{"formula": "Tl2Na3Cl5", "sg": "C2/m", "xc": "ML-r2SCAN+rVV10", "hole mass [m_e]": 1.40}
{"formula": "Cd3CaLa2Cu6O13", "sg": "Cm, no. 8", "xc": "ML-DFT (r2SCAN)", "hole mass [m_e]": 0.86}
{"formula": "sodium gallium hydride (NaGaH4)", "sg": "Pnma, no. 62", "xc": "ML-DFT (r2SCAN)", "hole mass [m_e]": 1.91}
{"formula": "C5H8O2Se", "sg": "Cmcm, no. 63", "xc": "ML-r2SCAN+rVV10", "hole mass [m_e]": 2.43}
{"formula": "Ba6Ca2HgSbP5", "sg": "Cmc21, no. 36", "xc": "ML-r2SCAN+rVV10", "hole mass [m_e]": 0.97}
{"formula": "MgSnAs2", "sg": "Pna21", "case": "carriers: holes", "xc": "ML-HSE06 with spin-orbit coupling where it matters, averaged at 300 K, over all directions", "mean hole mass in HSE06 [mₑ]": 0.55}
{"formula": "Ba4CaCd3Br12Cl4", "sg": "Cm, no. 8", "xc": "ML-r2SCAN+rVV10", "hole mass [m_e]": 2.89}
{"formula": "LuAl2RhS6", "sg": "R-3", "xc": "ML-DFT (r2SCAN)", "hole mass [m_e]": 1.29}
{"formula": "KSb2(PO4)(SeO4)2", "sg": "P-31m", "xc": "ML-DFT (r2SCAN)", "hole mass [m_e]": 4.7}
{"formula": "Na2VSbO6", "sg": "P1, no. 1", "xc": "ML-r2SCAN+U", "hole mass [m_e]": 8.2}
{"formula": "Nd2LuGaO6", "sg": "Ia-3, no. 206", "xc": "ML-DFT (r2SCAN)", "hole mass [m_e]": 2.27}
{"formula": "Rb4CdV5O15Cl", "sg": "R-3, no. 148", "xc": "ML-DFT (r2SCAN)", "hole mass [m_e]": 14.4}
{"formula": "V4InCoP4O24", "sg": "P21, no. 4", "xc": "ML-r2SCAN+U", "hole mass [m_e]": 12.1}
{"formula": "Al4TiO8", "sg": "C2/m", "xc": "ML-DFT (r2SCAN)", "hole mass [m_e]": 4.3}
{"formula": "Zn3In2Se6", "sg": "Cm, no. 8", "xc": "ML-r2SCAN+rVV10", "hole mass [m_e]": 0.71}
{"formula": "Lu2O(CO3)2", "sg": "P42/m, no. 84", "xc": "ML-r2SCAN+rVV10", "hole mass [m_e]": 4.1}
{"formula": "GdGe16PTe30", "sg": "P1, no. 1", "xc": "ML-r2SCAN+rVV10", "hole mass [m_e]": 1.06}
{"formula": "BaHo2PdO5", "sg": "Pnma, no. 62", "xc": "ML-DFT (r2SCAN)", "hole mass [m_e]": 5.5}
{"formula": "CsRbH2", "sg": "P4/nmm, no. 129", "xc": "ML-DFT (r2SCAN)", "hole mass [m_e]": 0.91}
{"formula": "Fr2Na2SiSn3S4O19", "sg": "P-1, no. 2", "xc": "ML-DFT (r2SCAN)", "hole mass [m_e]": 3.9}
{"formula": "Zn3In3Ag2P9Se15", "sg": "P-1, no. 2", "case": "carriers: holes", "xc": "ML-HSE06 with spin-orbit coupling where it matters, averaged at 300 K, over all directions", "mean hole mass in HSE06 [mₑ]": 1.35}
{"formula": "As4Se3S3", "sg": "Cm, no. 8", "xc": "ML-r2SCAN+rVV10", "hole mass [m_e]": 0.63}
{"formula": "Sc2P2Se6", "sg": "Pc", "xc": "ML-r2SCAN+rVV10", "hole mass [m_e]": 1.22}
{"formula": "Ba2ThV3Bi2O14", "sg": "P-1, no. 2", "xc": "ML-r2SCAN+U", "hole mass [m_e]": 10.2}